Surrogate-model predictions

## rutile SnO2, complex of In on the Sn site and Si at a Sn site
ML-HSE06 results
charge-neutral pair binding energy: 0.72 eV

## YF3, interstitially diffusing N, q = -1, orthorhombic
ML-r2SCAN results
rate-limiting migration barrier: 0.72 eV

## GeO2, C_i with charge -2, rutile
surrogate r2SCAN results
kinetic barrier to long-range diffusion: 1.71 eV

## zinc-blende ZnS, mobile interstitial Pd in the +2 charge state
estimated r2SCAN results
migration enthalpy: 0.77 eV

## α-quartz SiO2, C_i-O_i complex
ML-estimated HSE06 results
remark: shallow levels aren't counted
E(-2/-4) − E_VBM: 7.2 eV

## Si3N4 (P63/m), migration of interstitial B, β-phase, charge 0
surrogate r2SCAN results
migration barrier: 1.07 eV

## m-HfO2, one Li atom in place of a host Hf atom paired with the Li_Hf substitutional defect at nearest-neighbour distance
ML-estimated HSE06 results
binding energy of the pair in charge state -1: 1.3 eV

## germanium, Bi-on-Ge substitution in the first coordination shell of the Co interstitial
surrogate HSE06 results
Fermi-level-dependent binding energy at the valence band's top: -0.34 eV